# Values estimated by a neural network for real and hypothetical materials

When the barium strontium fluoride BaSrF4 (space group C2/c) is calculated with ML-r2SCAN+U (remark: without LO-TO splitting), the highest-frequency Γ mode without LO–TO splitting is 350 cm⁻¹. We ran ML-r²SCAN on NbNi9Al2 intermetallic (space group P4/mmm) and found that its G is 105 GPa. When the nickel palladium silicide NiPd2Si6 (space group P-3m1) is calculated with ML-r²SCAN, the bulk elastic modulus is 147 GPa. We ran ML-r2SCAN+rVV10 with HSE06 band edges on an orthorhombic NiSi (001) contact to trigonal HfSe2 (0001) (remark: this method failed a lab check) and found that its n-type barrier height is 0.15 eV. We ran ML-r²SCAN on a (10-17)-oriented surface of zinc nickel oxide ZnNi3O4 (space group R-3m) and found that its VBM depth below vacuum is 4.69 eV. When Ti at infinite dilution in erbium (Er) (space group P63/mmc) is calculated with ML-r²SCAN, the dissolution energy from the elemental solute is 0.69 eV. When an amorphous Si0.7La0.3O1.13N0.48/Ge7Sn gate stack is calculated with ML-r2SCAN with hybrid band edges (remark: a learned potential made the glass; this method failed a lab check), the electron tunneling barrier is 3.47 eV. When a (01-12)-oriented surface of yttrium carbodiimide (Y2(CN2)3) (space group R-3c) is calculated with ML-r2SCAN+rVV10, the VBM depth below vacuum is 6.30 eV. We ran ML-r2SCAN+rVV10 on amorphous Se40Si34Al26 oxide (remark: a learned potential made the glass) and found that its modulus of elasticity is 53 GPa. When amorphous Si48Y36Mo16 oxynitride with 5% N is calculated with ML-r2SCAN with HSE06's shift (remark: a learned potential made the glass; this method failed a lab check), the estimated Eg (Tauc) is 4.12 eV. We ran ML-r2SCAN+rVV10 on lanthanum oxybromide (LaOBr) (space group P4/nmm) and found that its lattice contribution to the thermal conductivity at 300 K (directional average, single isotope per element, r2SCAN + BTE) is 5.9 W/mK. When the (001) surface of Si2TeS3 (space group P21) is calculated with ML-r2SCAN+rVV10, the VBM depth below vacuum is 5.96 eV.